Estimates, from a fitted model

For each compound: ML-estimated highest phonon frequency [cm^-1]; ML-estimated thermal conductivity [W/m·K]; ML-estimated volume per atom [Å³ per atom]; ML-estimated linear thermal expansion coefficient [10⁻⁶/K]
Ca2NiTeO6 is 740 2.9 11.52 11
K₂CuW₂O₈ is 980 2.2 15.11 16
Sr₁.₆Ba₀.₄IrO₄ is 700 1.7 14.23 10
ScB₂Ag₃O₆ (P2₁/c, #14) is 1300 1.7 11.98 10
CuRbN₂ is 1600 2.6 20.4 28
K2NaYCl6 is 290 1.2 28.4 32
ZnMn₃Ag₂O₈ is 670 2.1 11.21 9
AgPrP₂S₆ is 580 1.0 22.0 14